Estimated by a model fitted to DFT

{"compound": "PdGe (011) on a PtSi (100) substrate", "method": "estimated r²SCAN+rVV10", "work of separation [J/m²]": 2.82}
{"compound": "In (101) on a PrOBr (001) substrate", "method": "estimated r²SCAN+rVV10", "remark": "this method failed a lab check: work of separation", "work of separation [J/m²]": 0.24}
{"compound": "TaNi2 (001) on a SrAgP (0001) substrate", "method": "estimated r²SCAN+rVV10", "remark": "this method failed a lab check: work of separation", "work of separation [J/m²]": 2.71}
{"compound": "Zr (0001) on a Ta-terminated tungsten carbide-structured TaN (0001) substrate", "method": "estimated r²SCAN+rVV10", "remark": "this method has passed no lab check, and failed one on pairs that react", "work of separation [J/m²]": 4.63}
{"compound": "Bi2Ru2O7 (100) on a MoP (10-10) substrate", "method": "estimated r²SCAN+rVV10", "work of separation [J/m²]": 1.38}
{"compound": "TiRu (110) on a FePt (001) substrate", "method": "estimated r²SCAN+rVV10", "work of separation [J/m²]": 4.81}
{"compound": "SmSI (0001) on a SnO2 (100) substrate", "method": "estimated r²SCAN+rVV10", "work of separation [J/m²]": 0.18}
{"compound": "MgAl2C2 (0001) on a LiNbO2 (0001) substrate", "method": "estimated r²SCAN+rVV10", "work of separation [J/m²]": 0.6}
{"compound": "TiSi (110) on a TiB2 (10-12) substrate", "method": "estimated r²SCAN+rVV10", "work of separation [J/m²]": 3.19}
{"compound": "MgAu (111) on a HfTe3 (001) substrate", "method": "estimated r²SCAN+rVV10", "work of separation [J/m²]": 0.95}
{"compound": "CuSe2 (001) on a HfS2 (0001) substrate", "method": "estimated r²SCAN+rVV10", "remark": "this method failed a lab check: work of separation", "work of separation [J/m²]": 0.26}
{"compound": "Im-3m W(100) on I4/mcm Ni2B(101)", "method": "estimated r²SCAN+rVV10", "work of separation [J/m²]": 5.72}